Approximate values from a learned model for possibly hypothetical materials:

Calculations on a neutral missing sulfur atom in HgY$_{2}$S$_{4}$ (mercury yttrium sulfide) (Fd-3m) (under sulfur-rich conditions) with ML-r2SCAN+rVV10 yield an E$_{f}$ of 2.17 eV.

With ML-r2SCAN, we obtain for a neutral Sb vacancy in Sc3TiSb4 (Cmmm) (Sb-rich) an E$_{f}$ of 3.15 eV.

With ML-r2SCAN, we obtain for a neutral Ge vacancy in SnGeC (C2/m) (Ge-rich) an E$_{f}$ of 1.98 eV.

With ML-r2SCAN, we obtain for a V_O[0] center in Gd₂NiRuO₆ (P2₁/c) (oxygen chemical potential at its upper limit) an E$_{f}$ of 4.45 eV.

With ML-r2SCAN, we obtain for a neutral O vacancy in Nd4O5Se (P-3m1) (O-rich) an E$_{f}$ of 6.38 eV.

With ML-r2SCAN, we obtain for a neutral missing oxygen atom in Rb$_{2}$GeTe$_{3}$O$_{12}$ (R-3m) (under oxygen-rich conditions) an E$_{f}$ of 2.16 eV.

With ML-r2SCAN, we obtain for a neutral missing magnesium atom in Mg$_{3}$Pt$_{20}$B$_{6}$ (magnesium platinum boride) (R-3m) (under magnesium-rich conditions) an E$_{f}$ of 3.12 eV.

Calculations on a neutral missing nitrogen atom in Rb$_{2}$Ti$_{8}$C$_{3}$N$_{4}$ (C2/m) (under nitrogen-rich conditions) with ML-r2SCAN yield an E$_{f}$ of 4.17 eV.

Calculations on a neutral missing sulfur atom in Na$_{2}$ZnS$_{2}$ (sodium zinc sulfide) (C2/m) (under sulfur-rich conditions) with ML-r2SCAN+rVV10 yield an E$_{f}$ of 3.46 eV.

With ML-r2SCAN, we obtain for a neutral missing radium atom in Ra$_{3}$MgNb$_{2}$O$_{9}$ (radium magnesium niobium oxide) (P-3m1) (under radium-rich conditions) an E$_{f}$ of 9.66 eV.

Calculations on a neutral missing oxygen atom in pyrochlore calcium pyroantimonate (under oxygen-rich conditions) with ML-r2SCAN yield an E$_{f}$ of 3.72 eV.

With ML-r2SCAN+rVV10, we obtain for a neutral O vacancy in BiRh2O6F15 (P4/mmm) (O-rich) an E$_{f}$ of 1.46 eV.